Estimates from a network trained on simulations for real and hypothetical materials (not first-principles results).

At the ML-DFT (r2SCAN) level, a Ni2Ge contact on Si(001), with segregated C shows an interface energy of 0.73 J/m².